Estimated by a model fitted to DFT

- monoclinic HfO2, Fe atom occupying a Hf site next to K on the Hf site: estimated HSE06 defect-pair binding energy for Fe_Hf(-2) + K_Hf(-3) → Fe_Hf–K_Hf(-5) -0.98 eV
- 4H-SiC, first-neighbour pair formed by Br at a site normally held by C and a single F interstitial: surrogate HSE06 equilibrium binding energy at the valence band's top 0.06 eV
- corundum (Al2O3), Sn substituting for Al immediately neighbouring interstitial N: estimated HSE06 binding energy (positive if they attract) (Sn_Al(+1) + N_i(-1) → Sn_Al–N_i(0)) 0.92 eV